# Values estimated by a neural network for possibly hypothetical materials (not first-principles results)

When substitutional Sb on the Ge site in Ge3Os2 in Pbcn (at the chemical potential limit most favorable to the defect) is calculated with ML-r2SCAN with HSE06 band edges (remark: further charges may be stable), the formation energy for EF in the middle of the band gap is 0.72 eV.
When amorphous Mo80Nb20 is calculated with ML-DFT (r2SCAN) (remark: a learned potential made the glass), the per-atom formation energy is 0.28 eV atom⁻¹.
When amorphous Sb70Mg30 oxide is calculated with ML-hybrid DFT (HSE06) (remark: a learned potential made the glass), the estimated electronic band gap taking tail states into account is 3.69 eV.
When the Fe(110)/GeS monolayer contact is calculated with ML-r2SCAN+rVV10 with HSE06 band edges (remark: this method failed a lab check), the electron barrier height is 1.09 eV.
When Ag2H8C11N4O5 in R-3m is calculated with ML-DD-r2SCANH with spin-orbit coupling, the estimated band gap is 4.84 eV.
When As2AuBa2Cu in R-3m is calculated with ML-DFT (r2SCAN), the bulk modulus is 56 GPa.
We ran ML-r2SCAN+rVV10 on R-3m SrSn2As2(0001) on P63/mmc BaNiO3(11-20) (remark: this method failed a lab check) and found that its work of separation is 0.75 J m-2.
We ran ML-DFT (r2SCAN) on O5ReY2 in I4/m and found that its mh* is 2.85 m_e.